Formula & Space group & System & Method & E_vac − E_VBM [eV] \\
\hline
Bi3Sc5O12 & R-3 & (0001) surface & ML-r2SCAN meta-GGA & 4.6 \\
(010)-oriented RbCu2TaSe2Te2 surface & Ama2 & - & ML-r2SCAN meta-GGA & 4.2 \\